Estimated by a model fitted to DFT

compound	theory	remark	result
Fm-3m La(110) on P-3m1 HfS2(0001)	surrogate r²SCAN+rVV10	this method failed a lab check: work of separation	work of separation per unit area 1.79 J/m^2
tetragonal ZrSiSe(001) on cubic Cs<sub>2</sub>PbCl<sub>6</sub>(100)	surrogate r²SCAN+rVV10	this method failed a lab check: work of separation	work of separation per unit area 0.19 J/m^2
P21/c Ag2SiS3(001) on C2/m HgCdO2(100)	surrogate r²SCAN+rVV10	-	work of separation per unit area 0.6 J/m^2
P63/mmc Tc(10-11) on P42/mnm SnO2(100)	surrogate r²SCAN+rVV10	this method failed a lab check: work of separation	work of separation per unit area 3.06 J/m^2
tetragonal ZrS(001) on orthorhombic HfSi(001)	surrogate r²SCAN+rVV10	-	work of separation per unit area 1.49 J/m^2
orthorhombic SrCaSi(101) on monoclinic LuNbO<sub>4</sub>(110)	surrogate r²SCAN+rVV10	-	work of separation per unit area 1.79 J/m^2
monoclinic Nb<sub>6</sub>C<sub>5</sub>(11-1) on hexagonal Ta<sub>2</sub>GaC(0001)	surrogate r²SCAN+rVV10	-	work of separation per unit area 4.3 J/m^2
tetragonal WSi<sub>2</sub>(001) on cubic Rb<sub>2</sub>Se(110)	surrogate r²SCAN+rVV10	this method failed a lab check: work of separation	work of separation per unit area 0.74 J/m^2
cubic ZnSe(110) on tetragonal Si<sub>3</sub>Ge(112) [diamond structure (110)]	surrogate r²SCAN+rVV10	-	work of separation per unit area 1.87 J/m^2
cubic TiIr<sub>3</sub>(100) on NiAs-type RhTe(10-10)	surrogate r²SCAN+rVV10	-	work of separation per unit area 3.21 J/m^2
Pm-3m Ti3AlN(100) on P63/mmc V2AlC(0001)	surrogate r²SCAN+rVV10	-	work of separation per unit area 4.06 J/m^2
tetragonal TiAlN<sub>2</sub>(001) [rock salt (100)] on tetragonal Hf<sub>2</sub>Si(101)	surrogate r²SCAN+rVV10	-	work of separation per unit area 2.22 J/m^2
R-3c GaF3(10-14) on Fm-3m KI(110)	surrogate r²SCAN+rVV10	-	work of separation per unit area 0.67 J/m^2
PdSi(111) (MnP structure)/TiN(001) interface	surrogate r²SCAN+rVV10	this method has passed no lab check, and failed one on pairs that react	interface separation energy 1.59 J/m^2
hexagonal Zn(0001) on A-type Nd<sub>2</sub>O<sub>3</sub>(0001)	surrogate r²SCAN+rVV10	this method failed a lab check: work of separation	work of separation per unit area 0.67 J/m^2
TaC(110) (rock salt structure)/Zn(0001) interface	surrogate r²SCAN+rVV10	this method has passed no lab check, and failed one on pairs that react	interface separation energy 2.82 J/m^2
hexagonal LaCu<sub>2</sub>(10-11) on rhombohedral RbSmO<sub>2</sub>(10-11)	surrogate r²SCAN+rVV10	this method failed a lab check: work of separation	work of separation per unit area 0.85 J/m^2
cubic LaPb<sub>3</sub>(100) on orthorhombic PtSi(100)	surrogate r²SCAN+rVV10	-	work of separation per unit area 2.32 J/m^2
Pm-3n Nb3Ge(111) on Fm-3m La(100)	surrogate r²SCAN+rVV10	-	work of separation per unit area 2.77 J/m^2
tetragonal PaAs<sub>2</sub>(001) on tetragonal ZrSiS(001)	surrogate r²SCAN+rVV10	-	work of separation per unit area 0.44 J/m^2
CsCl-type PrHg(100) on hexagonal ZnO(11-20)	surrogate r²SCAN+rVV10	this method failed a lab check: work of separation	work of separation per unit area 2.86 J/m^2
fcc Pd(111) on orthorhombic SrSn(001)	surrogate r²SCAN+rVV10	-	work of separation per unit area 2.56 J/m^2
hexagonal CaIn<sub>2</sub>P<sub>2</sub>(10-10) on trigonal CaI<sub>2</sub>(0001)	surrogate r²SCAN+rVV10	-	work of separation per unit area 0.19 J/m^2
TiO<sub>2</sub>(100) (rutile structure)/Pb(111) interface	surrogate r²SCAN+rVV10	this method failed a lab check: a work of adhesion's change between two substrates	interface separation energy 0.47 J/m^2
I4/mcm Mo2B(001) on Fm-3m Ir2P(100)	surrogate r²SCAN+rVV10	-	work of separation per unit area 6.69 J/m^2
TaN(10-10) (P-6m2) on CaCu5-type YCo<sub>5</sub>(0001)	surrogate r²SCAN+rVV10	-	work of separation per unit area 3.06 J/m^2
rhombohedral Ti<sub>8</sub>C<sub>5</sub>(01-15) on orthorhombic Ag<sub>3</sub>Sn(100)	surrogate r²SCAN+rVV10	-	work of separation per unit area 2.69 J/m^2
cubic TaN(100) on tetragonal RuIn<sub>3</sub>(001)	surrogate r²SCAN+rVV10	this method failed a lab check: work of separation	work of separation per unit area 1.77 J/m^2
cubic Si(110) on tetragonal InGaP<sub>2</sub>(112) [zincblende (110)]	surrogate r²SCAN+rVV10	-	work of separation per unit area 2.47 J/m^2
MAX-phase V<sub>2</sub>GaC(0001) on SiO<sub>2</sub>(001) (I-42d)	surrogate r²SCAN+rVV10	this method failed a lab check: work of separation	work of separation per unit area 2.92 J/m^2
orthorhombic SrSn(001) on rock-salt GdSb(100)	surrogate r²SCAN+rVV10	-	work of separation per unit area 1.06 J/m^2
Pm-3m YAg(111) on Pm-3m ErMg(111)	surrogate r²SCAN+rVV10	-	work of separation per unit area 2.62 J/m^2